Approximate values from a learned model (not calculations):

Q: What does ML-r2SCAN+rVV10 with HSE06 band edges give for monolayer GeSe on TiC(100) (remark: this method failed a lab check)?
A: The electron injection barrier is 1.25 eV.

Q: What does ML-r2SCAN+rVV10 with HSE06 band edges give for monolayer MoSSe (S side down) on VSe2 (remark: this method failed a lab check)?
A: The electron injection barrier is 0.77 eV.

Task: estimate the ML-r2SCAN+rVV10 with HSE06 band edges result for monolayer α-In2Se3 (octahedral In down) on Cu(100) (remark: this method failed a lab check).
Answer: electron injection barrier -0.44 eV

Task: estimate the ML-r2SCAN+rVV10 with HSE06 band edges result for monolayer SnO on Al(110) (remark: this method failed a lab check).
Answer: electron injection barrier 1.63 eV

Q: What does ML-r2SCAN+rVV10 with HSE06 band edges give for the AuAl₂ (111)–PtTe₂ monolayer interface (remark: this method failed a lab check)?
A: The electron injection barrier is 0.79 eV.

Task: estimate the ML-r2SCAN+rVV10 with HSE06 band edges result for monolayer Bi2Se3 on Nb(100) (remark: this method failed a lab check).
Answer: electron injection barrier -0.45 eV

Q: What does ML-r2SCAN+rVV10 with HSE06 band edges give for monolayer arsenene on Ag(110) (remark: this method failed a lab check)?
A: The electron injection barrier is 0.50 eV.

Task: estimate the ML-r2SCAN+rVV10 with HSE06 band edges result for the MoSi₂ (110)–BiOBr monolayer interface (remark: this method failed a lab check).
Answer: electron injection barrier -0.59 eV

Task: estimate the ML-r2SCAN+rVV10 with HSE06 band edges result for the Y (0001)–GaSe monolayer interface (remark: this method failed a lab check).
Answer: electron injection barrier 1.60 eV

Task: estimate the ML-r2SCAN+rVV10 with HSE06 band edges result for the Rh (100)–Bi₂Se₃ monolayer interface (remark: this method failed a lab check).
Answer: electron injection barrier -0.53 eV

Task: estimate the ML-r2SCAN+rVV10 with HSE06 band edges result for the Pt (111)–InSe monolayer interface (remark: this method failed a lab check).
Answer: electron injection barrier 0.65 eV

Task: estimate the ML-r2SCAN+rVV10 with HSE06 band edges result for the Au (110)–GeSe monolayer interface (remark: this method failed a lab check).
Answer: electron injection barrier 0.95 eV

Q: What does ML-r2SCAN+rVV10 with HSE06 band edges give for the CuZn (110)–BiOCl monolayer interface (remark: this method failed a lab check)?
A: The electron injection barrier is -0.12 eV.

Q: What does ML-r2SCAN+rVV10 with HSE06 band edges give for the Pd (100)–MoSe₂ monolayer interface (remark: this method failed a lab check)?
A: The electron injection barrier is 0.99 eV.

Task: estimate the ML-r2SCAN+rVV10 with HSE06 band edges result for the Au (111)–SnSe monolayer interface (remark: this method failed a lab check).
Answer: electron injection barrier 1.02 eV

Task: estimate the ML-r2SCAN+rVV10 with HSE06 band edges result for the Mo (110)–SnS monolayer interface (remark: this method failed a lab check).
Answer: electron injection barrier 0.88 eV